{"formula": "SrP3", "sg": "C2/m", "case": "at 300 K", "xc": "ML-r2SCAN", "tunnelling contribution as a percentage of thermal conductivity": 4.4}